Estimated by a model fitted to DFT

We ran ML-r2SCAN+rVV10 on Ag(111)/SrBiO3(011) (remark: this method failed a lab check: work of separation) and found that its work of separation is 0.8 J m⁻². We ran ML-r2SCAN+rVV10 on ErMg(110)/MgTe(11-20) (remark: this method failed a lab check: work of separation) and found that its work of separation is 1.1 J m⁻². When Ni3N(10-11)/LaH2(110) is calculated with ML-r2SCAN+rVV10, the work of separation is 2.7 J m⁻². When ZrTe(11-20)/Cu(111) is calculated with ML-r2SCAN+rVV10, the work of separation is 2 J m⁻².